Output of a DFT surrogate (not first-principles results).

With ML-r2SCAN, we obtain for Hf2CuAu in P4/mmm a spectral width of the hyperbolic regime of 0.00 eV.
Calculations on Sr3In2Ge2 in R-3m with ML-r2SCAN yield a spectral width of the hyperbolic regime of 0.16 eV.
With ML-r2SCAN, we obtain for GaMgSn in I4/mmm, No. 139 a spectral width of the hyperbolic regime of 0.00 eV.
Calculations on Y$_{6}$Fe$_{2}$NS$_{3}$ in C2/m, No. 12 with ML-r2SCAN yield a spectral width of the hyperbolic regime of 0.00 eV.
With ML-r2SCAN, we obtain for ThMn12-type titanium beryllide a spectral width of the hyperbolic regime of 0.00 eV.
With ML-r2SCAN, we obtain for RuVMn$_{2}$ in Pmma, No. 51 a spectral width of the hyperbolic regime of 0.00 eV.
With ML-r2SCAN, we obtain for TiAu$_{6}$Zn$_{2}$ in Fmmm, No. 69 a spectral width of the hyperbolic regime of 0.00 eV.
Calculations on PdTa4Se8 in P63/mmc with ML-r2SCAN yield a spectral width of the hyperbolic regime of 0.00 eV.
With ML-r2SCAN, we obtain for Ta2Ga in Pnma a spectral width of the hyperbolic regime of 0.00 eV.
Calculations on ScTi$_{5}$ in C2/c, No. 15 with ML-r2SCAN yield a spectral width of the hyperbolic regime of 0.00 eV.
With ML-r2SCAN, we obtain for AlZnNi6Ag2 in Immm a spectral width of the hyperbolic regime of 0.00 eV.
With ML-r2SCAN, we obtain for La$_{3}$ScSi$_{2}$ in Immm, No. 71 a spectral width of the hyperbolic regime of 0.00 eV.
With ML-r2SCAN, we obtain for DyVIn in P-62m a spectral width of the hyperbolic regime of 0.00 eV.
With ML-r2SCAN, we obtain for Mg3Pd2Al9 in P63/mmc a spectral width of the hyperbolic regime of 0.00 eV.
With ML-r2SCAN, we obtain for VCo$_{7}$ in R-3m, No. 166 a spectral width of the hyperbolic regime of 0.00 eV.
Calculations on Ba3Au3Si2 in Cmcm with ML-r2SCAN yield a spectral width of the hyperbolic regime of 0.00 eV.
With ML-r2SCAN, we obtain for Sr$_{2}$MgGa$_{2}$ in P4/mbm, No. 127 a spectral width of the hyperbolic regime of 0.00 eV.
Calculations on BaRuSi2 in P21/m with ML-r2SCAN yield a spectral width of the hyperbolic regime of 0.00 eV.
With ML-r2SCAN, we obtain for La$_{4}$Ni$_{2}$AlGe$_{4}$ in C2/m, No. 12 a spectral width of the hyperbolic regime of 0.00 eV.
Calculations on NdNb3ZnGa4Ge3 in P4/nmm, tetragonal with ML-r2SCAN yield a spectral width of the hyperbolic regime of 0.00 eV.
With ML-r2SCAN, we obtain for BaLa$_{3}$ZnSi$_{3}$ in Pmm2, No. 25 a spectral width of the hyperbolic regime of 0.00 eV.
With ML-r2SCAN, we obtain for GaZr$_{5}$ in Amm2, No. 38 a spectral width of the hyperbolic regime of 0.00 eV.
With ML-r2SCAN, we obtain for Y2Cu3In3 in Pmmm a spectral width of the hyperbolic regime of 0.00 eV.
Calculations on PdCu2Ge3 in Pmc21 with ML-r2SCAN yield a spectral width of the hyperbolic regime of 0.00 eV.